# ML estimates for known or invented materials

[ML-r²SCAN+rVV10] Mn6P5Si6 [I4/mmm]: magnetisation = 0.012 T
[ML-r²SCAN+rVV10] tetragonal InZn2LiTe4 [I-42m], at T = 300 K: four phonon percent of heat carrying phonons scattering = 20.3
[ML-r²SCAN shifted to the HSE06 gap] hexagonal Zr2Y6LaNaN10 [P-6m2]: refractive index at long wavelengths = 2.68
[ML-r²SCAN] tetragonal Hg5PdPr [P4/mmm]: hydrostatic bulk modulus = 65 GPa
[ML-r²SCAN] tetragonal ZrMn2O4 [P4122], at T = 300 K: frequency below which heat is carried (90%) = 113 cm-1
[ML-r²SCAN] monoclinic NdLuMg2O6 [P21/c]: hole density of states mass = 6.0 m_e
[ML-r²SCAN] hexagonal Rh3Ta4 [P6/mmm]: elastic constant (C13) = 146 GPa
[ML-r²SCAN] ZrMoMn4 [F-43m]: interband ε2 (1 eV) = 42.3
[ML-r²SCAN] orthorhombic Hf2TiGe [Pbam]: interband ε2 (1.5 eV) = 27.5
[ML-r²SCAN+rVV10] tetragonal Al2AuCuTe4 [I-4]: elastic constant (C33) = 79 GPa
[ML-r²SCAN+U and HSE06] Sr9V7O21 [R-3c]: highest polar longitudinal frequency = 810 cm-1
[ML-r²SCAN] monoclinic GaFeCr [P21]: states at the Fermi level = 0.448 per eV per atom